Estimates, from a fitted model

Columns: ML-estimated linear thermal expansion coefficient [10⁻⁶/K]; ML-estimated bulk modulus [gigapascals]; ML-estimated enthalpy of formation [eV/at.]; ML-estimated thermal conductivity κ [W/(m K)]; ML-estimated highest phonon frequency ω_max [wavenumbers]
Nd₂Ti₃MnO₁₀, 8.4 170 -3.36 1.88 785
Zr₀.₃₈Ce₀.₆₂S₂, 13.1 76 -2.02 1.45 357
Ti₀.₉₈Nb₀.₀₂, 8.5 104 -0.02 19.6 227
TbTa, 7.3 85 0.06 15.7 136
Li₀.₇₅K₀.₂₅AlSi₂O₆, 6.5 121 -3.17 4.36 1138
Pr₂MgRuO₆, 9.4 153 -2.87 3.02 690
Yb₀.₂₁Sc₀.₇₉BO₃, 4.2 161 -3.37 7.9 1328
Ca₁.₅₃Y₀.₁₂F₁.₄₇ (Fm-3m), 23.6 55 -3.00 21.9 318